| Formula | Space group | System | Method | Specific-heat-weighted anharmonic phonon linewidth in percent of frequency |
|---|---|---|---|---|
| NiKH$_{3}$ | Pm-3m, #221 | at T = 300 K | ML-r2SCAN meta-GGA | 1.49 |
| SrBO$_{3}$H | P2$_{1}$/c, #14 | at T = 300 K | ML-r2SCAN meta-GGA | 3.19 |
| Y2SiO5 | C2/c | at 300 K | ML-r2SCAN meta-GGA | 1.96 |
| ZrNpLi$_{2}$N$_{4}$ | P2/m, #10 | at T = 300 K | ML-r2SCAN meta-GGA | 4.04 |
| CsNa2AuO2 | Pnnm | at 300 K | ML-r2SCAN meta-GGA | 3.85 |
| ordered Al$_{0.6}$Ga$_{0.4}$N$_{2}$O$_{6}$F | P-3, #147 | at T = 300 K | ML-r2SCAN+rVV10 | 2.96 |
| NaCuF4 | I4/mcm | at 300 K | ML-r2SCAN meta-GGA | 5.29 |
| Co$_{2}$ZnSbO$_{6}$ | R3, #146 | at T = 300 K | ML-r2SCAN+U | 1.69 |
| VNbCu$_{6}$S$_{8}$ | P-4m2, #115 | at T = 300 K | ML-r2SCAN meta-GGA | 2.03 |
| MoLa$_{2}$SiO$_{8}$ | P2$_{1}$/c, #14 | at T = 300 K | ML-r2SCAN+U | 3.25 |
| NbAlO$_{4}$ | Cmmm, #65 | at T = 300 K | ML-r2SCAN meta-GGA | 3.16 |
| CaYCuTe3 | P21/m | at 300 K | ML-r2SCAN+rVV10 | 3.65 |
| MgBaSbF | P4/nmm, #129 | at T = 300 K | ML-r2SCAN+rVV10 | 1.59 |
| SiSO$_{4}$ | C2, #5 | at T = 300 K | ML-r2SCAN+rVV10 | 4.22 |
| CuGaAl$_{6}$HfS$_{13}$ | P2$_{1}$, #4 | at T = 300 K | ML-r2SCAN meta-GGA | 1.97 |
| CdZnS2 | I-42d | at 300 K | ML-r2SCAN meta-GGA | 1.32 |
| Ca$_{2}$CdS$_{3}$ | Cc, #9 | at T = 300 K | ML-r2SCAN+rVV10 | 1.92 |
| SnAu$_{2}$BaSe$_{4}$ | P-3m1, #164 | at T = 300 K | ML-r2SCAN+rVV10 | 3.91 |
| Ba2Ti3O8 | C2/m | at 300 K | ML-r2SCAN meta-GGA | 6.75 |
| NbAlLi$_{4}$O$_{6}$ | C2, #5 | at T = 300 K | ML-r2SCAN meta-GGA | 5.81 |
| MgYO$_{2}$F | P4mm, #99 | at T = 300 K | ML-r2SCAN+rVV10 | 2.28 |
| AlYBa$_{2}$S$_{5}$ | Cmc2$_{1}$, #36 | at T = 300 K | ML-r2SCAN+rVV10 | 1.48 |
| ordered Al$_{2}$CSe$_{0.5}$S$_{0.5}$ | I-4, #82 | at T = 300 K | ML-r2SCAN meta-GGA | 0.43 |
| ZnNaRbO$_{2}$ | C2/c, #15 | at T = 300 K | ML-r2SCAN meta-GGA | 5.00 |
| Ra3O4 | I41/amd | at 300 K | ML-r2SCAN+U | 7.76 |
| Co$_{2}$Cr$_{3}$Al$_{3}$Mg$_{4}$Te$_{16}$ | R-3m, #166 | at T = 300 K | ML-r2SCAN meta-GGA | 0.97 |
| Al$_{4}$LaC$_{3}$N | P2$_{1}$/c, #14 | at T = 300 K | ML-r2SCAN meta-GGA | 1.10 |
| AgIn2SbTe2 | Cmc21 | at 300 K | ML-r2SCAN+rVV10 | 3.48 |
| ordered Cd$_{0.75}$Zn$_{0.25}$O | Pmn2$_{1}$, #31 | at T = 300 K | ML-r2SCAN meta-GGA | 1.31 |
| Ni$_{3}$O$_{4}$ | Pbcm, #57 | at T = 300 K | ML-r2SCAN+U | 1.03 |
| Al$_{2}$BaO$_{4}$ | Cmc2$_{1}$, #36 | at T = 300 K | ML-r2SCAN+U | 2.05 |
| B2TeSe2 | I41md | at 300 K | ML-r2SCAN+rVV10 | 0.55 |